Q: What does ML-r2SCAN+rVV10 give for Mg (0001) grown on Al (100)?
A: The junction contact potential is -0.46 eV.

Task: estimate the ML-r2SCAN+rVV10 result for R-3m CaGa2As2(10-14) on R-3c AlF3(0001).
Answer: shortest distance across the interface 2.04 angstrom

Task: estimate the ML-PBEsol+U result for CaO8Zn4 (R-3m, No. 166).
Answer: frequency ω of the strongest infrared-active mode 374 cm⁻¹

Task: estimate the ML-r²SCAN result for Sn2Ta (P4/nmm, No. 129).
Answer: unscreened Drude plasma frequency ħω_p 4.00 eV